ZnO(0001)/Mo₂C interface / ML-r²SCAN / interfacial energy γ 0.3 J m⁻²